crystal & space group & system & theory & remark & result \\
\hline
BaSr$_3$Ag$_8$Se$_8$ & Cc & - & ML-r2SCAN+rVV10 & - & ΔE$_f$ -1.01 eV per atom \\
junction between AlAs$_{1-x}$Sb$_x$ (x = 0.9375) and Al$_{0.375}$Ga$_{0.625}$As$_{0.375}$Sb$_{0.625}$, (001) orientation, at the in-plane lattice constant of InP & - & - & ML-HSE06 with spin–orbit coupling & this method failed a lab check & CBO (second layer − the first layer) 0.04 eV \\
La$_3$Ru$_4$Mn$_4$ & Immm & neutral Ru vacancy (V$_\text{Ru}$), Ru-rich & ML-DFT-r2SCAN & - & formation enthalpy 0.93 eV \\
Zr(SeO4)2 & Pnma & F on O's site & an ML model of the study of a defect (r2SCAN, against HSE06's band edges, with one trapped carrier's self-interaction removed) & further charges may be stable & defect formation energy at mid-gap under the most favorable growth conditions 0.90 eV \\